Q: What does ML-r2SCAN+rVV10 give for BiInS4Sr (P1, no. 1)?
A: The electron effective mass for density of states calculations is 0.84 m_e.

Task: estimate the ML-r2SCAN result for AlCuLa2S5 (Cmc21, no. 36).
Answer: electron effective mass for density of states calculations 0.89 m_e

Task: estimate the ML-r2SCAN result for N2Si3 (Pbcn, no. 60).
Answer: electron effective mass for density of states calculations 0.99 m_e

Q: What does ML-r2SCAN+rVV10 give for Ca4Ge4P7Rb (P-1, no. 2)?
A: The electron effective mass for density of states calculations is 0.99 m_e.

Task: estimate the ML-r2SCAN result for Be2Ga4O7Te (P21/c, no. 14).
Answer: electron effective mass for density of states calculations 0.38 m_e

Q: What does ML-r2SCAN+rVV10 give for Zn2Ga2Te2S3 (I-4m2)?
A: The electron effective mass for density of states calculations is 0.228 m_e.

Task: estimate the ML-r2SCAN+rVV10 result for Ag2AuBr5 (I4mm, no. 107).
Answer: electron effective mass for density of states calculations 3.1 m_e

Task: estimate the ML-r2SCAN+rVV10 result for Au2BiMgPSe2 (R3, no. 146).
Answer: electron effective mass for density of states calculations 0.82 m_e

Task: estimate the ML-r2SCAN+rVV10 result for Ge3Bi6PtI14Cl6 (P-3m1).
Answer: electron effective mass for density of states calculations 0.87 m_e

Task: estimate the ML-r2SCAN+rVV10 result for F2N2O6Pb (P21/c, no. 14).
Answer: electron effective mass for density of states calculations 2.44 m_e

Q: What does ML-r2SCAN+rVV10 give for Fr2H4Mg (P42/mnm, no. 136)?
A: The electron effective mass for density of states calculations is 0.82 m_e.

Q: What does ML-r2SCAN+rVV10 give for Mg2CdHgTe4 (P4/ncc)?
A: The electron effective mass for density of states calculations is 0.140 m_e.

Task: estimate the ML-r2SCAN result for BaSc2PdO5 (P4/mbm).
Answer: electron effective mass for density of states calculations 8.5 m_e

Q: What does ML-r2SCAN+U give for H2Ni2O3 (R-3m, no. 166)?
A: The electron effective mass for density of states calculations is 0.60 m_e.

Task: estimate the ML-r2SCAN+rVV10 result for KRbSe4W (P21/m, no. 11).
Answer: electron effective mass for density of states calculations 1.73 m_e

Task: estimate the ML-r2SCAN result for GeMn2S4 (Cccm, no. 66).
Answer: electron effective mass for density of states calculations 0.81 m_e

Q: What does ML-r2SCAN+rVV10 give for Ca4Sb2S (Cmce)?
A: The electron effective mass for density of states calculations is 0.76 m_e.

Task: estimate the ML-r2SCAN+rVV10 result for C12H10RhN6Se2 (P212121, no. 19).
Answer: electron effective mass for density of states calculations 10.1 m_e

Q: What does ML-r2SCAN+rVV10 give for GeNTe (Cm, no. 8)?
A: The electron effective mass for density of states calculations is 1.63 m_e.

Task: estimate the ML-r2SCAN+U result for Ba9Ca5MnO33Si9 (P-6, no. 174).
Answer: electron effective mass for density of states calculations 0.49 m_e

Q: What does ML-r2SCAN+U+rVV10 give for Br2Ga2H6Mn (C2/m, no. 12)?
A: The electron effective mass for density of states calculations is 1.23 m_e.

Task: estimate the ML-r2SCAN+rVV10 result for C7H7NO6Sr (P-1, no. 2).
Answer: electron effective mass for density of states calculations 7.5 m_e

Task: estimate the ML-r2SCAN+rVV10 result for RbAgSnSe2 (C2/m).
Answer: electron effective mass for density of states calculations 0.64 m_e

Q: What does ML-r2SCAN+rVV10 give for LiPaRbSe3 (Cmcm, no. 63)?
A: The electron effective mass for density of states calculations is 11.7 m_e.